Machine-learning estimates, not calculations

Compound & Theory & Remark & Result \\
\hline
Sr(001) bonded to LiYF4(112) (scheelite structure) & ML-r2SCAN+rVV10 & this method failed a lab check: a work of adhesion's change between two substrates & interfacial cleavage energy 0.46 J m-2 \\
F-43m BeS(100) on I4/mmm OsAl2(001) & ML-r2SCAN+rVV10 & - & work of separation (WoS) 1.44 J m-2 \\
Pb(111) [Fm-3m] on a Hf3Al3C5(0001) [P6_3/mmc] substrate & ML-r2SCAN+rVV10 & - & work of separation (WoS) 1.81 J m-2 \\
Fm-3m Ar(111) on P42/mnm GeO2(100) & ML-r2SCAN+rVV10 & - & work of separation (WoS) 0.14 J m-2 \\
Cr(110) bonded to K-terminated KMgF3(001) (cubic perovskite structure) & ML-r2SCAN+rVV10 & this method failed a lab check: a work of adhesion's change between two substrates & interfacial cleavage energy 0.27 J m-2 \\
LuRh2(110) [Fd-3m] on a SrPd5(10-10) [P6/mmm] substrate & ML-r2SCAN+rVV10 & - & work of separation (WoS) 3.77 J m-2 \\
YSb(100) [Fm-3m] on an YRh2(110) [Fd-3m] substrate & ML-r2SCAN+rVV10 & - & work of separation (WoS) 2.33 J m-2 \\
IrGe(001) [Pnma] on a Cu2ZnGeS4(110) [I-42m] substrate & ML-r2SCAN+rVV10 & this method failed a lab check: work of separation & work of separation (WoS) 1.41 J m-2 \\
R-3 CaSnO3(01-12) on P-62m SrP(10-10) & ML-r2SCAN+rVV10 & - & work of separation (WoS) 1.32 J m-2 \\
YB4(100) [P4/mbm] on a Hf5Ge3(0001) [P6_3/mcm] substrate & ML-r2SCAN+rVV10 & - & work of separation (WoS) 3.97 J m-2 \\
P21/m HfSe3(001) on Fm-3m Xe(111) & ML-r2SCAN+rVV10 & - & work of separation (WoS) 0.15 J m-2 \\
Ta2Se(001) [P4/nmm] on a PdP2O6(010) [Pmna] substrate & ML-r2SCAN+rVV10 & this method failed a lab check: work of separation & work of separation (WoS) 0.48 J m-2 \\
PtS2(0001) [P-3m1] on a Ge2As2Te5(0001) [P-3m1] substrate & ML-r2SCAN+rVV10 & - & work of separation (WoS) 0.31 J m-2 \\
P-3m1 Ta2C(10-10) on Pmc21 AlGaN2(110) [wurtzite (10-10)] & ML-r2SCAN+rVV10 & this method failed a lab check: work of separation & work of separation (WoS) 4.49 J m-2 \\
Pnnm RuSb2(110) on P42/mnm MgF2(110) & ML-r2SCAN+rVV10 & - & work of separation (WoS) 0.35 J m-2 \\
HoS(100) [Fm-3m] on a Ti5Si3(10-10) [P6_3/mcm] substrate & ML-r2SCAN+rVV10 & - & work of separation (WoS) 2.31 J m-2 \\